| formula | symmetry | theory | remark | result |
|---|---|---|---|---|
| Nb-Ag-Pd compound NbAg2Pd | No. 119 | ML-r2SCAN | - | average interband contribution to Im(ε) in the 800–2500 nm range 37.0 |
| GaAlAs2S8 | P21 | ML-r2SCAN+rVV10 | - | second-order elastic constant C66 9.7 GPa |
| Sr-Cu-Ga-Mg compound Sr2Cu3Ga4Mg2 | No. 65 | ML-r2SCAN | - | bulk modulus of elasticity 60 GPa |
| VMo3 | Imma | ML-r2SCAN | - | unscreened Drude plasma frequency ħω_p 7.01 eV |
| Cr3C(010)/SrTl(111) junction | - | ML-r2SCAN+rVV10 | - | contact potential difference Φ(Cr3C) − Φ(SrTl) 1.15 eV |
| cesium gadolinium bromide (Cs3Gd2Br9) | No. 36 | ML-r2SCAN+rVV10 and r2SCAN | - | Frohlich constant for electrons 20.5 |
| zirconium tungsten silicide (Zr2W3Si4) | No. 62 | ML-r2SCAN | - | crystal density 10.0 g/cm^3 |
| La2Co2Sn | C2/c | ML-r2SCAN | - | Θ_D 227 K |
| Mg4N2Se | Cmcm | ML-r2SCAN + spin-orbit coupling | - | k-linear conduction-band spin-splitting coefficient 0.0000 eV Å |
| GaN(0001)/ScIr interface | - | ML-r2SCAN with HSE06 band edges | this method failed a lab check | p-type Schottky barrier height 2.43 eV |
| sodium cadmium arsenide (Na4CdAs2) | No. 166 | ML-r2SCAN+rVV10 and r2SCAN | - | frequency of the highest polar LO mode 275 cm-1 |
| LaSCl | No. 129 | ML-r2SCAN+rVV10 shifted to the HSE06 gap | - | refractive index n (λ = 589 nm) 2.34 |
| bismuth indium telluride (Bi8InTe4) | No. 87 | ML-r2SCAN+rVV10 | - | unscreened Drude plasma frequency ħω_p 3.25 eV |
| cadmium beryllium telluride (CdBeTe2) | No. 33 | ML-r2SCAN+rVV10 | - | effective electron mass in the c direction 0.49 m0 |
| barium nickel mercury fluoride (BaNiHgF6) | No. 149 | ML-r2SCAN+U | - | ΔE to next CB (same spin) 1.85 eV |
| yttrium lead oxide (Y4Pb2O) | No. 11 | ML-r2SCAN | - | root mean square (RMS) electron velocity on the Fermi surface 2.80 ×10⁵ m/s |
| Ge16H16BrLiO2S | No. 2 | ML-r2SCAN+rVV10 | - | splitting between the lowest and second-lowest conduction bands 0.11 eV |
| titanium thallium ruthenium carbide (Ti5Tl4Ru2C2) | No. 194 | ML-r2SCAN | - | spectral width of the indefinite-permittivity range 0.000 eV |
| Nd-Ti-Pd compound NdTiPd3 | No. 194 | ML-r2SCAN | - | second-order elastic constant C12 103 GPa |
| Li5Mn5Se4S6 | No. 164 | ML-r2SCAN | - | energy of the lowest non-ferromagnetic order relative to the ferromagnetic state 0 meV per magnetic atom |
| Sr2Au4P2Ga | No. 139 | ML-r2SCAN | - | total DOS at the Fermi energy 0.250 per eV per atom |
| Cu2MgGeSe2S2 | No. 42 | ML-r2SCAN | - | largest piezoelectric shear constant d 4.6 pC/N |
| SnO2(110)/Cu2CdSiSe4(110) heterostructure | - | ML-r2SCAN+rVV10 with HSE06 band edges | - | conduction band lineup (SnO2 measured from Cu2CdSiSe4) -1.37 eV |
| strontium yttrium tantalum nitride (Sr3Y2TaN6) | No. 12 | ML-r2SCAN | - | volume-specific absorption cross-section σ_abs/V of a small sphere in H₂O (400–700 nm) 8.66 μm²/μm³ |